Approximate values from a learned model (not first-principles results).

Task: estimate the ML-r²SCAN result for nickel trialuminide (Cmcm).
Answer: electronic density of states N(E_F) with SO coupling 0.273 per eV per atom

Q: What does ML-r²SCAN give for CoGe4Ru7Rh8 (I-42m)?
A: The electronic density of states N(E_F) with SO coupling is 0.69 per eV per atom.